Properties predicted by machine learning (not simulated directly):

At the ML-r2SCAN+rVV10 level, Rb₄Sr₂Pu₃NpB₂S₁₃ (P1) shows a hole effective mass m_h* of 16 m_0.
According to ML-r²SCAN, Ca₃Ac₂UN₆ (C2/m) has a hole effective mass m_h* of 1.5 m_0.